Source of all values: a machine-learned model estimating the named method's output, not calculations or measurements. Some random noise has been added.

For the best-site segregation energy (interface minus semiconductor interior) for an extra Pd atom between lattice sites at the interface of Mg on Si(001) (remark: an idealized interface), the ML-estimated r2SCAN value is about -1.68 eV.
The predicted interface segregation energy (referenced to the dopant inside the semiconductor, negative if the best interface site attracts it) for an extra C atom between lattice sites at the interface that Ge(110) forms with Tl (hcp) (remark: an idealized interface), using ML-estimated r2SCAN, is -1.41 eV.
ML-estimated HSE06 puts the pair binding strength (energy by which the neutral pair lies below its separate neutral constituents) for a defect pair in wurtzite ZnO with a single B atom replacing Zn next to the Ni-on-Zn substitution at 1.3 eV.
Entry for a substitutional Sn atom directly beside a substitutional Se atom in Si: ML-estimated HSE06 binding energy (cost of moving the two defects far apart, all species neutral) = 0.72 eV.
For Pb(001) on TiO2-ended SrTiO3(001) (cubic perovskite structure) with 8.2e14 atoms/cm² of Zr where the two meet (remark: not checked against measurements), ML-estimated r2SCAN gives the relaxed film-substrate work of separation as 2.2 J/m².
For a system consisting of F at a site normally held by Ge in the first coordination shell of S occupying one Si site in SiGe (remark: all defects neutral), the ML-estimated HSE06 defect-defect binding energy is 2.31 eV.
The value we adopt for the ML-estimated HSE06 incremental interstitial binding energy of the defect in Ge made by adding an interstitial W atom to a dopant-vacancy complex of composition Si3V (remark: all defects neutral) is 4.2 eV.
Modelling a single In atom replacing Si at the interface of Zr6FeAl2 on Si(001) (remark: an idealized interface) with ML-estimated r2SCAN, one finds that the interface segregation energy (referenced to the dopant inside the semiconductor, negative if the best interface site attracts it) is -1.5 eV.
ML-estimated r2SCAN+rVV10 | Cr(110) bonded to rock salt-type VC(110) with 11.0 atoms of F per square nanometre in between (remark: this method has passed no lab check, and failed one on pairs that react) | relaxed work of separation (cost per unit area of detaching the film, with the impurity on the more favourable face) | about 1.5 J/m2
For the interfacial dopant segregation energy of an interface between Ir2Si and Ge(110) containing Mg substituting for Ge (remark: an idealized interface), ML-estimated r2SCAN yields about -2.1 eV.
For an interface holding 10.1 atoms of O per square nanometre between In(101) and NbSi2(0001) (C40 structure) (remark: this method has passed no lab check, and failed one on pairs that react), ML-estimated r2SCAN+rVV10 gives the relaxed adhesion energy (work per area to split the interface, minimized over which surface keeps the impurity) as 0.87 J/m2.
Note that the ML-estimated HSE06 binding energy (cost of moving the two defects far apart, all species neutral) for the first-neighbour pair formed by Y at a site normally held by Si and an interstitial Ta atom in silicon is 2.5 eV.
For a pair of adjacent defects in Si (Fd-3m) comprising the O_i defect and substitutional Ba on the Si site, the neutral complex binding energy expected from ML-estimated HSE06 is 1.57 eV.
